Machine-learning estimates, not calculations

ML-estimated r²SCAN+rVV10 gives Cu3Au(111) on top of Ni2B(112) (remark: this method has passed no lab check, and failed one on pairs that react) an interfacial cleavage energy of 3.5 J m⁻².
ML-estimated r²SCAN+rVV10 gives cubic NbO(100)/trigonal SiTe2(01-11) a work of separation (WoS) of 2.7 J m⁻².
ML-estimated r²SCAN+rVV10 gives P63/mmc Li3As(0001) on Fm-3m SnTe(111) a work of separation (WoS) of 0.7 J m⁻².
ML-estimated r²SCAN+rVV10 predicts that hexagonal Ta2GaC(0001)/monoclinic LaVO4(010) (remark: this method failed a lab check: work of separation) has a work of separation (WoS) of 1.9 J m⁻².
ML-estimated r²SCAN+rVV10 predicts that cubic Ni(100)/TiSi2(010) (Fddd) has a work of separation (WoS) of 4.6 J m⁻².
ML-estimated r²SCAN+rVV10 predicts that hexagonal HfB2(11-20)/tetragonal Nb21S8(100) has a work of separation (WoS) of 4.8 J m⁻².
ML-estimated r²SCAN+rVV10 predicts that hexagonal TaB2(10-12)/cubic Co2MnGa(100) has a work of separation (WoS) of 4.7 J m⁻².
ML-estimated r²SCAN+rVV10 gives cubic CuI(100)/tetragonal Ba2ZrO4(001) a work of separation (WoS) of 0.8 J m⁻².
ML-estimated r²SCAN+rVV10 predicts that Hf(0001) on SiO2(110) (rutile structure) (remark: this method failed a lab check: a work of adhesion's change between two substrates) has an interfacial cleavage energy of 2.2 J m⁻².
ML-estimated r²SCAN+rVV10 gives Pm-3m NbRh3(111) on Fd-3m YIr2(111) a work of separation (WoS) of 4.2 J m⁻².
ML-estimated r²SCAN+rVV10 gives cubic CuI(110)/orthorhombic GeS(001) a work of separation (WoS) of 0.3 J m⁻².
ML-estimated r²SCAN+rVV10 gives tetragonal TiAl(110)/rhombohedral NaTmS2(10-14) (remark: this method failed a lab check: work of separation) a work of separation (WoS) of 1.5 J m⁻².
ML-estimated r²SCAN+rVV10 predicts that cubic TiTc(100)/cubic SrTiO3(100) (remark: this method failed a lab check: work of separation) has a work of separation (WoS) of 2.3 J m⁻².
ML-estimated r²SCAN+rVV10 gives Im-3m Na(110) on P6/mmm ThNi2(10-11) a work of separation (WoS) of 0.9 J m⁻².
ML-estimated r²SCAN+rVV10 gives tetragonal Hf2Si(211)/cubic ScNi2(110) a work of separation (WoS) of 4 J m⁻².
ML-estimated r²SCAN+rVV10 gives P4/nmm NdOCl(001) on Pnnm Bi2O2S(110) a work of separation (WoS) of 0.3 J m⁻².
ML-estimated r²SCAN+rVV10 predicts that hexagonal AlTi4N3(0001)/rhombohedral Sr2NI(0001) (remark: this method failed a lab check: work of separation) has a work of separation (WoS) of 0.7 J m⁻².
ML-estimated r²SCAN+rVV10 predicts that Bi(0001) on top of LaPO4(001) (remark: this method failed a lab check: a work of adhesion's change between two substrates) has an interfacial cleavage energy of 0.3 J m⁻².
ML-estimated r²SCAN+rVV10 predicts that cubic Ni(111)/tetragonal BaNb4O6(001) has a work of separation (WoS) of 1.9 J m⁻².
ML-estimated r²SCAN+rVV10 gives hexagonal ThNi2(10-10)/hexagonal SrCuAs(11-20) (remark: this method failed a lab check: work of separation) a work of separation (WoS) of 2.5 J m⁻².
ML-estimated r²SCAN+rVV10 gives cubic V(110)/cubic MgCu2(100) a work of separation (WoS) of 3.6 J m⁻².
ML-estimated r²SCAN+rVV10 predicts that Pm-3m MgPd(111) on P63/mmc SrCuAs(11-20) (remark: this method failed a lab check: work of separation) has a work of separation (WoS) of 2.1 J m⁻².
ML-estimated r²SCAN+rVV10 predicts that orthorhombic GeS(100)/rhombohedral SnSb2Te4(0001) has a work of separation (WoS) of 0.3 J m⁻².
ML-estimated r²SCAN+rVV10 gives cubic MgAu(110)/cubic InSb(111)A (remark: this method failed a lab check: work of separation) a work of separation (WoS) of 1 J m⁻².